Neither calculated nor measured, every value below is a machine-learned model's estimate of what the named method would find. Some random noise has been added.

Property: pairing energy (isolated neutral defects minus neutral pair, positive if bound); system: the first-neighbour pair formed by W at an interstitial site and a single Zr interstitial in SiGe, ordered as zinc blende (the real alloy is random); ML-predicted HSE06 value: about 0.9 eV.
Going by ML-predicted HSE06, the trap binding energy (last interstitial only, all species neutral, positive if trapped) for Ni at an interstitial site held at the vacancy-dopant cluster BV in silicon should be 3.68 eV.
System: a pair of adjacent defects in Ge comprising a single O interstitial and substitutional H; functional: ML-predicted HSE06; association energy (energy released on pairing, with all species neutral): 1.4 eV.
With ML-predicted HSE06, the neutral binding energy (referenced to the two isolated neutral defects, positive if pairing is favoured) for the first-neighbour pair formed by the Br-on-Si substitution and interstitial Sc in SiGe, ordered as zinc blende (the real alloy is random) is 1.89 eV.
For a system consisting of the Fe_i defect added to a vacancy with two Al on neighbouring lattice sites in Ge (Fd-3m) (remark: all defects neutral), the ML-predicted HSE06 stepwise interstitial binding energy is 2.60 eV.
With ML-predicted HSE06, the pair binding energy (energy of the isolated neutral defects minus that of the neutral pair) for a single Br atom replacing Si directly beside a single C interstitial in silicon is 1.89 eV.
ML-predicted HSE06 neutral-state binding energy for the nearest-neighbour pair of one vanadium atom in place of a host Si atom and a single Ta interstitial in SiGe, ordered as zinc blende (the real alloy is random): about 2.1 eV.
Turning to a complex of one vacancy and one Te and one C on adjoining lattice sites in Ge, the ML-predicted HSE06 total binding energy (fully separated minus clustered, neutral charge states throughout) amounts to 2.4 eV.
ML-predicted HSE06 puts the binding energy (drop in energy from two distant neutral defects to one neutral pair) for Sn on the Ge sublattice directly beside a single C interstitial in SiGe at 0.18 eV.
Question: For a pair of adjacent defects in silicon comprising an interstitial Ta atom and the Cr interstitial, what is the pair binding energy (neutral charge states, negative if unbound) in ML-predicted HSE06? Answer: about 1.1 eV.
The entry for a dopant-vacancy complex of composition Sb2N2V in silicon (remark: all defects neutral) records the ML-predicted HSE06 total binding energy as about 8.0 eV.
For a system consisting of a single Li interstitial held at a monovacancy with one Mg substituted in its first shell in silicon, the ML-predicted HSE06 incremental binding energy (separate cluster and interstitial minus the combined complex, all neutral) is about 1.6 eV.
The value we adopt for the ML-predicted HSE06 incremental interstitial binding energy of the defect in silicon made by adding one Al atom in an interstitial position to a complex of one vacancy and three S on adjoining lattice sites (remark: all defects neutral) is 2.48 eV.
The ML-predicted HSE06 number for the pair binding energy (energy of the isolated neutral defects minus that of the neutral pair) of a complex of one Cl atom in an interstitial position and a substitutional Sb atom at nearest-neighbour separation in silicon is 0.7 eV.
